According to ML-r²SCAN+rVV10, As$_{22}$Si$_{78}$ glass (remark: a learned potential made the glass) has a density ρ of 3.62 g/cm^3.

At the ML-r²SCAN+rVV10 level, SnGe$_{2}$Si$_{2}$O (space group Cmc2$_{1}$, orthorhombic) shows a ΔH$_{f}$ of -0.50 eV per atom.